Estimated by a model fitted to DFT

ML-estimated HSE06 run on beta-Si3N4 (space group P63/m), Sb-I pair (SbSi–IN) finished: binding energy (positive if they attract) (I_N(0) + Sb_Si(-1) → I_N–Sb_Si(-1)) = 1.62 eV
ML-HSE06 run on GaAs, In-Cd pair (InGa–CdGa) finished: binding energy (positive if they attract) (Fermi level at mid-gap) = -0.03 eV